# Estimates from a network trained on simulations (not simulated directly)

Sr5La2In2P2S5 (F222) by ML-r2SCAN+rVV10 → minimum plasma energy ħω_p 0.95 eV
BaW6Sn6 (P6/mmm) by ML-DFT-r2SCAN → minimum plasma energy ħω_p 1.92 eV
Ru2Ge5 (P4/mbm) by ML-DFT-r2SCAN → minimum plasma energy ħω_p 2.32 eV
CaDyAg7PdPt5 (Amm2) by ML-DFT-r2SCAN → minimum plasma energy ħω_p 3.89 eV
La10Y5In2Sn4Sb3 (P2_1/m) by ML-DFT-r2SCAN → minimum plasma energy ħω_p 0.98 eV
Sc2Mg3Al2 (Cmmm) by ML-DFT-r2SCAN → minimum plasma energy ħω_p 2.60 eV
OSr2Cu2 (P2_1/m) by ML-DFT-r2SCAN → minimum plasma energy ħω_p 1.24 eV
MnVCu3Ag12S12 (Cm) by ML-DFT-r2SCAN → minimum plasma energy ħω_p 0.57 eV
Ba2AgAl (P21/m) by ML-DFT-r2SCAN → minimum plasma energy ħω_p 1.09 eV
Mg5Pt4Au (P4/mmm) by ML-DFT-r2SCAN → minimum plasma energy ħω_p 6.17 eV
Ce2NiPt4 (Amm2) by ML-DFT-r2SCAN → minimum plasma energy ħω_p 1.81 eV
La4C2Cl5 (Immm) by ML-r2SCAN+rVV10 → minimum plasma energy ħω_p 0.19 eV
W2MoCo5B2 (P4/mbm) by ML-DFT-r2SCAN → minimum plasma energy ħω_p 2.35 eV
Y2Al3Sn3 (Pmmm) by ML-DFT-r2SCAN → minimum plasma energy ħω_p 5.89 eV
Y3PtAu2 (P4/mmm) by ML-DFT-r2SCAN → minimum plasma energy ħω_p 4.82 eV
Sc4YZn3 (P-62m) by ML-DFT-r2SCAN → minimum plasma energy ħω_p 1.86 eV
Zn2ZrTe4 (R-3m) by ML-DFT-r2SCAN → minimum plasma energy ħω_p 0.50 eV
Ag2SnYS4 (Pmn2_1) by ML-r2SCAN+rVV10 → minimum plasma energy ħω_p 0.53 eV
Tm5In3 (Aem2) by ML-DFT-r2SCAN → minimum plasma energy ħω_p 1.54 eV
Ba5Al2Sn5 (C2/m) by ML-DFT-r2SCAN → minimum plasma energy ħω_p 0.97 eV
Ba2LaAl9 (R-3m) by ML-DFT-r2SCAN → minimum plasma energy ħω_p 3.12 eV
VCr5 (Cmmm) by ML-DFT-r2SCAN → minimum plasma energy ħω_p 3.64 eV
Cu3FeNi12 (P4/mmm) by ML-DFT-r2SCAN → minimum plasma energy ħω_p 5.63 eV
Y2Ni2In (P4/mbm) by ML-DFT-r2SCAN → minimum plasma energy ħω_p 3.34 eV
Al2CrRh9 (P4/mmm) by ML-DFT-r2SCAN → minimum plasma energy ħω_p 3.12 eV
ZrHf5N4 (C2/m) by ML-DFT-r2SCAN → minimum plasma energy ħω_p 2.83 eV
Ti4GeN3 (P6_3/mmc) by ML-DFT-r2SCAN → minimum plasma energy ħω_p 4.00 eV
ZrIr4Zn2As (P4/mmm) by ML-DFT-r2SCAN → minimum plasma energy ħω_p 3.64 eV
La5Zn2Ge (I4/mcm) by ML-DFT-r2SCAN → minimum plasma energy ħω_p 1.77 eV
SrNiN (P4_2/mmc) by ML-DFT-r2SCAN → minimum plasma energy ħω_p 0.71 eV
W2MnFe3 (P6_3/mmc) by ML-DFT-r2SCAN → minimum plasma energy ħω_p 2.18 eV
La3CO2 (P-3m1) by ML-DFT-r2SCAN → minimum plasma energy ħω_p 3.31 eV